# Output of a DFT surrogate for known or invented materials

- P63/mmc Zr(10-10) on P42/mnm TiO2(110): ML-r2SCAN+rVV10 with HSE06 band edges (remark: this method failed a lab check) Schottky barrier to the conduction band 0.30 eV
- zinc monoantimonide (001) [Pbca] contacted by BaAg5(0001) [P6/mmm]: ML-r2SCAN+rVV10 with HSE06 band edges (remark: this method failed a lab check) Schottky barrier to the conduction band 0.48 eV